Estimates only: a machine-learned model predicted what each named method would give, and no value below is a calculation or measurement. Some random noise has been added.

ML-r2SCAN predicts the interface segregation energy for one Zn atom in an interstitial position at the interface between Ti3Rh5 and SiGe(110) (remark: an idealized interface) to be about -2.79 eV.
Q: What is the ML-r2SCAN segregation energy (energy change on moving the dopant from inside the semiconductor to its most stable interface site) for one Cl atom in an interstitial position at an interface site in the CaBi2/Si(001) stack (remark: an idealized interface)? A: about -5.5 eV.
The entry for an extra Hf atom between lattice sites at the Si(110) face beneath a layer of Nb (remark: an idealized interface) records the ML-r2SCAN segregation energy per dopant atom as about -2.76 eV.
For the dopant segregation energy (positive if the dopant prefers the semiconductor interior to every interface site) for one N atom in an interstitial position at the boundary between Ge(001) and a film of Nb5Si3 (remark: an idealized interface), the ML-r2SCAN value is -1.82 eV.
Using ML-r2SCAN, we find that the segregation energy (minimum dopant energy over interface sites minus its energy within the semiconductor) for Sb on the Si sublattice at the interface of Si3Ge(001) with an overlayer of amorphous HfO2 (remark: an idealized interface; a learned potential made the glass) is -0.3 eV.
The ML-r2SCAN number for the energy of segregation (dopant at the optimal interface site minus dopant in the semiconductor) of Sb occupying one Ge site where Zn (hcp) meets Ge(001) (remark: an idealized interface) is -1.3 eV.
For the dopant segregation energy of Mg occupying one Si site at the junction of NiSi2 and SiGe(110) (remark: an idealized interface), ML-r2SCAN yields -2.46 eV.
Within the ML-r2SCAN approximation, the segregation energy (best interface site versus semiconductor bulk, negative values favour pile-up) for one Be atom in place of a host Si atom at the interface of Na on Si(001) (remark: an idealized interface) takes the value about -1.3 eV.
If you need the segregation energy per atom (most stable interface position minus a position inside the semiconductor) for the Be_Si substitutional defect at the CaBi2/SiGe(001) interface (remark: an idealized interface), ML-r2SCAN gives about -0.9 eV.
In the ML-r2SCAN description of an extra Al atom between lattice sites at the HfGe2/Si(001) interface (remark: an idealized interface), the interfacial segregation energy (energy at the preferred interface site, taking the semiconductor interior as zero) is -1.6 eV.
For a single N atom replacing Si where Zr meets Si(111) (remark: an idealized interface), the dopant segregation energy (best interface site relative to the semiconductor interior, negative if the interface is preferred) expected from ML-r2SCAN is -2.7 eV.
Within the ML-r2SCAN approximation, the segregation energy per atom (most stable interface position minus a position inside the semiconductor) for Mo at an interstitial site at the Si(111) face beneath a layer of Ta2AlC (remark: an idealized interface) takes the value -1.9 eV.
